Formula	Theory	Remark	Result
MgS/Hg0.4375Zn0.5625S on GaAs(110)	ML-HSE06+SOC	this method failed a lab check	valence band offset of MgS with respect to Hg0.4375Zn0.5625S -1.3 eV
MgS/Zn0.1875Mg0.8125S0.9375Te0.0625 on GaAs0.875P0.125(001)	ML-HSE06+SOC	this method failed a lab check	valence band offset of MgS with respect to Zn0.1875Mg0.8125S0.9375Te0.0625 -1.0 eV
InxGa1−xAs (x = 0.6875)/Zn0.5625Mg0.4375S0.625Te0.375 on ZnSe(001)	ML-HSE06+SOC	this method failed a lab check	valence band offset of In0.6875Ga0.3125As with respect to Zn0.5625Mg0.4375S0.625Te0.375 0.8 eV
Al0.0625Ga0.9375As0.5625Sb0.4375/InAs1−xPx (x = 0.5) on InP(110)	ML-HSE06+SOC	this method failed a lab check	valence band offset of Al0.0625Ga0.9375As0.5625Sb0.4375 with respect to InAs0.5P0.5 0.4 eV